These calculated values have been blurred a little, so none is exact.

Our approximate HSE06 estimate of the transition level below conduction band (0/-1) for magnesium incorporated on the zirconium sublattice adjacent to lanthanum incorporated on the zirconium sublattice (Mg_Zr–La_Zr) in monoclinic ZrO₂ (P2₁/c) (remark: the host may rearrange around La_Zr–Mg_Zr(0); the host may rearrange around La_Zr–Mg_Zr(-1)) is about 4.4 eV.
Note that the approximate HSE06 binding energy (positive if they attract) (between neutral defects) for Zn on Ga's site next to a vacancy of In in CuAu-I ordered InGaAs2 (P-4m2, an ordered alloy) (remark: Zn_Ga–v_In(0) can rearrange into a lower defect; the host may rearrange around Zn_Ga–v_In(0); v_In can rearrange into a lower defect) is 0.6 eV.
If you need the metastable transition level above valence band (+2/+1) for F on O's site next to interstitial H in MgO (Fm-3m), approximate HSE06 gives about 4.69 eV.
Next is the Pt host with Ta solute at T = 500 K, where approximate r²SCAN puts the segregation energy at the deepest site at about 0.0 eV.
In the approximate HSE06 description of sulfur incorporated on the oxygen sublattice adjacent to lutetium incorporated on the hafnium sublattice (S_O–Lu_Hf) in monoclinic HfO₂ (remark: Lu_Hf–S_O(+7) may not be converged; the host may rearrange around Lu_Hf–S_O(+5); Lu_Hf–S_O(+5) may not be converged; a level of Lu_Hf–S_O may be missing), the transition level above valence band (+7/+5) is about 0.12 eV.
The approximate HSE06 result for the partition energy (inside Si0.5Ge0.5 less inside Si) of interfacial H_i in Si₀.₅Ge₀.₅/Si(110) (1.19×10¹⁴ atoms/cm²) (remark: the alloy is an ordered stand-in) is 0.1 eV.
Our approximate HSE06 estimate of the partition energy (inside Ge less inside Si) for P replacing Ge or Si at the interface between Ge and the Si(110) substrate (1.59×10¹⁴ atoms/cm²) is 0.0 eV.
Here the transition level above valence band (-2/-4) for phosphorus incorporated on the silicon sublattice adjacent to lanthanum incorporated on the hafnium sublattice (P_Si–La_Hf) in HfSiO₄ (I4₁/amd) (remark: La_Hf–P_Si(-4) has rearranged away from the named sites; some electrons of La_Hf–P_Si(-4) may be the host's own; La_Hf–P_Si(-4) may not be converged) is given by approximate r²SCAN as 6.34 eV.
In the case of Ge migration by the interstitial mechanism in ZnSe (F-43m, zinc-blende, charge +2), the migration barrier (in all three dimensions) from approximate HSE06 is about 0.89 eV.
The value we adopt for the approximate r²SCAN top of the highest hop in which the guest moves of diffusion of the Cd_Be-V_Be complex in BeO (P6₃mc, wurtzite, -2 charge state) is about 0.58 eV.
For reference, the approximate HSE06 with spin–orbit coupling shift of the electron barrier for the a-Ti₀.₅₀(Si,Ge)0.50/Si₀.₅Ge₀.₅ interface with S replacing Si in the amorphous film (site 1, neighboring 3 Ge and 1 Si, wide sample 6) is about -0.2 eV.
According to approximate r²SCAN, the unrelaxed work of separation for the Ni₃Ir/amorphous ZrO₂ interface (remark: a learned potential made the glass) equals 1.72 J/m².
With exchange and correlation described by approximate r²SCAN+rVV10, the work of separation for γ-Sr₂GeSe₄ (100) on top of cubic ScPtSb (110) is 1.4 J/m².
For an antimony monovacancy adjacent to zinc incorporated on the gallium sublattice (V_Sb–Zn_Ga) in zinc-blende GaSb, we find the approximate HSE06 metastable transition level above valence band (0/-1) to be 0.73 eV.
Density functional theory with approximate r²SCAN (VASP, unrelaxed) puts the segregation energy from the bulk for the As-doped a-Ti₀.₅₀(Si,Ge)0.50/Si₀.₅Ge₀.₅ contact (sample 2, dopant on Ge site 3 in plane 4, with 1 Ge and 3 Si neighbors) at -0.22 eV.
Approximate r²SCAN predicts the binding energy (positive if they attract) (Hf_Ga(+1) + Sn_Ga(+1) → Hf_Ga–Sn_Ga(+2)) for tin incorporated on the gallium sublattice adjacent to hafnium incorporated on the gallium sublattice (Sn_Ga–Hf_Ga) in β-Ga₂O₃ to be -0.38 eV.
In this work, the binding energy (positive if they attract) (between neutral defects) for magnesium incorporated on the hafnium sublattice adjacent to calcium incorporated on the hafnium sublattice (Mg_Hf–Ca_Hf) in monoclinic HfO₂ (P2₁/c) (remark: the host may rearrange around Ca_Hf–Mg_Hf(0); the host may rearrange around Ca_Hf(0)) at the approximate HSE06 level is 1.2 eV.
